Task: estimate the ML-r2SCAN+U result for monoclinic Lu₃Mg₃CrO₉ (space group Cc) (for T = 300 K).
Answer: % of heat-carrying phonon scattering from 4ph processes 4.37